Crystal & Symmetry & Theory & Poisson's ratio \\
\hline
tetragonal Os2GaTi5Y3O3 & I4/mmm, no. 139 & ML-r2SCAN & 0.278 \\
hexagonal Al3Co2Hf3 & P-62m, no. 189 & ML-r2SCAN & 0.264 \\
hexagonal BiTeCl (bismuth tellurium chloride) & P6_3mc, no. 186 & ML-r²SCAN+rVV10 & 0.274 \\
rhombohedral Ca4N2BrF & R-3m, no. 166 & ML-r2SCAN & 0.233 \\
triclinic CoMo3 & P-1, no. 2 & ML-r2SCAN & 0.317 \\
orthorhombic Pt15InV12Y2 & Pmmn, no. 59 & ML-r2SCAN & 0.286 \\
tetragonal CrV2Ge & P4_2/mmc, no. 131 & ML-r2SCAN & 0.216 \\
Y5Se8 & C2/m & ML-r²SCAN+rVV10 & 0.321 \\